Machine-learning estimates, not calculations

| Crystal | Functional | Remark | Interfacial work of separation [J m⁻²] |
|---|---|---|---|
| Pm-3m SrTl(111) on Fm-3m ScSb(100) | ML-predicted r2SCAN+rVV10 | - | 1.07 |
| C2/m NbSb2(001) on Pm-3n V3Sn(100) | ML-predicted r2SCAN+rVV10 | - | 3.33 |
| fcc Co(111)/orthorhombic RuGa<sub>2</sub>(111) stack | ML-predicted r2SCAN+rVV10 | this method failed a lab check: work of separation | 2.81 |
| Cmcm ZrSi2(010) on Pm-3n Nb3Sn(100) | ML-predicted r2SCAN+rVV10 | - | 4.5 |
| LaGaO<sub>3</sub>(100) covered by Ba(110) | ML-predicted r2SCAN+rVV10 | this method failed a lab check: a work of adhesion's change between two substrates | 1.71 |
| PtSi(111) covered by Re(0001) | ML-predicted r2SCAN+rVV10 | this method has passed no lab check, and failed one on pairs that react | 3.51 |
| orthorhombic CaAg(010)/hexagonal NbB<sub>2</sub>(0001) stack | ML-predicted r2SCAN+rVV10 | - | 2.37 |
| LiAlO<sub>2</sub>(100) covered by Y(0001) | ML-predicted r2SCAN+rVV10 | this method failed a lab check: a work of adhesion's change between two substrates | 0.74 |
| α-Ti<sub>3</sub>AlC<sub>2</sub>(0001)/hcp Er(0001) stack | ML-predicted r2SCAN+rVV10 | - | 3.23 |
| Li<sub>3</sub>PO<sub>4</sub>(110) covered by In(101) | ML-predicted r2SCAN+rVV10 | this method failed a lab check: a work of adhesion's change between two substrates | 0.33 |
| hexagonal Ta<sub>2</sub>AlC(0001)/rhombohedral TlBiTe<sub>2</sub>(0001) stack | ML-predicted r2SCAN+rVV10 | this method failed a lab check: work of separation | 1.15 |
| MgWO<sub>4</sub>(−111) covered by CoAl(110) | ML-predicted r2SCAN+rVV10 | this method failed a lab check: a work of adhesion's change between two substrates | 1.14 |